Output of a DFT surrogate (not first-principles results)

With ML-HSE06, we obtain for F6 Ni1 Tl2 (P42/mmc) a predicted bandgap energy of 2.57 eV. With ML-HSE06, we obtain for Cs3As2 (C2/c) a predicted bandgap energy of 0.10 eV.